ML-HSE06 predicts that amorphous Ga21.3La12.1Mg8.3O58.3 (remark: a learned potential made the glass) has a predicted gap with tail states of 4.6 eV.

ML-r2SCAN+rVV10 predicts that amorphous Al63Ti24Hf13 oxide (remark: a learned potential made the glass) has a density of 4.4 g/cm³.

ML-r2SCAN predicts that Ca8PbSe10Sn in R-3, no. 148 has a hole mass of 2.0 m_e.

ML-r2SCAN+rVV10 predicts that NaP2S6Tb in P-1, no. 2 has a hole mass of 1.8 m_e.

an ML model of a dielectric-dependent hybrid+SOC gives the β-Al0.25In0.25Ga1.5O3/β-Al1.5Ga0.5O3 interface, pseudomorphic on β-Ga2O3(−201) (remark: this method failed a lab check) a hole barrier from the first layer into the second of 0.5 eV.

ML-r2SCAN+rVV10 predicts that GaRb7Sb5 in P21/m, no. 11 (remark: without LO-TO splitting) has a highest zone-center phonon frequency of 245 cm-1.

ML-r2SCAN+rVV10 with HSE06 band edges predicts that 1L PtTe2 supported on Pb(110) (remark: this method failed a lab check) has an electron barrier of 0.6 eV.

ML-r2SCAN predicts that amorphous Si25.5Ga7In2.4O65.1 (remark: a learned potential made the glass) has a static dielectric constant of 5.2.